Estimates, from a fitted model

Columns: ML-estimated band gap [eV]; ML-estimated bulk modulus K [GPa]
Rb1.5Cs0.5CuCl2Br2 (Cmce): 1.88, 17.0
Ge₀.₉₆Si₀.₀₄Sb₂O₆: 3.34, 96
AgMg₂GaSe₄: 2.45, 53
Zn₃Hg₂SeS₄: 1.67, 66
C2Cl2H6NSiSm: 4.82, 18.3
AlH₁₅Sb₂C₅Cl₄: 3.76, 9.0
AlAgGe₃S₈: 2.89, 31.9
Sr₆Ta₃HO₁₄ (Pmn2₁, no. 31): 4.62, 95
Y15C3BiO30: 4.22, 141
Er₂HgS₄: 1.95, 75
RbEuGeS4: 1.74, 26.5
NaSn2N3 (Cmc21): 1.79, 110
MnLu₂RuO₆ (P2₁/c, no. 14): 0.76, 172
Lu₀.₉Er₀.₁VS₄: 1.50, 54
KTl2PS4 (I-42m): 2.67, 21.0
Na₃Gd₀.₁Au₀.₉S₂: 2.74, 29.0
Li₃Ca₂Be₄P₅: 1.75, 62
Cd₂Sb₀.₉₂Sn₀.₀₈N₃: 1.11, 113
Er(GaTe₂)₃: 0.72, 32.6
PbSeF: 1.66, 51
Rb₃Au₂O₄: 2.04, 36.9
ordered SnSe₀.₇₅Te₀.₂₅: 0.51, 38.7
SrCaSF: 2.70, 62
Sc0.2TlCr0.8S2: 0.88, 55
LiGa₀.₈In₀.₂Te₂: 1.91, 30.4
CrSe₃Tl: 0.61, 36.2
H₃C₅SBr₃N₄: 3.12, 10.2
Al2CdP2Se: 2.51, 74
NaSmO₃: 4.05, 77
SrSiAg₂O₄: 2.54, 95
KTbSe₂ (R3̄m, no. 166): 3.02, 39.2
Ca4As2Se: 1.72, 47.6